ML-r2SCAN+rVV10 with HSE06 band edges gives the point defect V_Sb in cubic Al4Sb3As (space group P-43m, No. 215) (in the growth limit that most favours this defect) (remark: further charges may be stable) a defect formation energy E^f for a mid-gap Fermi level of 3.17 eV.

ML-r2SCAN with HSE06 band edges gives the point defect Mg_Y in monoclinic yttrium oxyorthosilicate (space group C2/c, No. 15) (in the growth limit that most favours this defect) (remark: further charges may be stable) a defect formation energy E^f for a mid-gap Fermi level of 0.18 eV.

ML-r2SCAN with HSE06 band edges gives the point defect V_Al in orthorhombic Al3YO6 (space group Ibam, No. 72) (in the growth limit that most favours this defect) (remark: further charges may be stable) a defect formation energy E^f for a mid-gap Fermi level of 2.17 eV.

ML-r2SCAN with HSE06 band edges gives the point defect Ho_Bi in orthorhombic VBiCa2O6 (space group Cmc21, No. 36) (in the growth limit that most favours this defect) (remark: further charges may be stable) a defect formation energy E^f for a mid-gap Fermi level of 0.50 eV.